LiBaSb in Pnna, orthorhombic by ML-DD-r²SCANH with spin-orbit coupling => estimated band gap 1.18 eV
AlHf3N2 in P63/mmc, hexagonal by ML-HSE06 hybrid DFT => estimated band gap 0.00 eV
Sn8Se2Te13 in R3, rhombohedral by ML-HSE06 hybrid DFT => estimated band gap 0.00 eV
CrO3 in P-1 by ML-HSE06 hybrid DFT => estimated band gap 3.25 eV
LiIn2AsTe2 in Cm by ML-HSE06 hybrid DFT => estimated band gap 1.42 eV
Hf4Bi2AsP in P-3m1, trigonal by ML-HSE06 hybrid DFT => estimated band gap 0.00 eV
CdFe3O(PO4)3 in P21/m by ML-HSE06 hybrid DFT => estimated band gap 3.40 eV
Mg7Cu3O10 in Pmmn by ML-HSE06 hybrid DFT => estimated band gap 3.32 eV
Zn2Ge2SbP3 in P212121, orthorhombic by ML-DD-r²SCANH with spin-orbit coupling => estimated band gap 1.29 eV
Cu2MgSnTe3Se in Cm, monoclinic by ML-QSGW => estimated band gap 1.12 eV
CoGeMoSe6 in Pnma by ML-HSE06 hybrid DFT => estimated band gap 0.04 eV
Sc2InN3 in P1 by ML-GW (G₀W₀@r²SCAN) => estimated band gap 2.31 eV
Sr2Cd7Se4S5 in P4/mmm, tetragonal by ML-HSE06 hybrid DFT => estimated band gap 1.50 eV
SnTi8Si15O48 in P1 by ML-HSE06 hybrid DFT => estimated band gap 5.02 eV
Pb4HfTi3O12 in I4mm by ML-HSE06 hybrid DFT => estimated band gap 3.29 eV
CaMn2PdO6 in R3, rhombohedral by ML-HSE06 hybrid DFT => estimated band gap 1.11 eV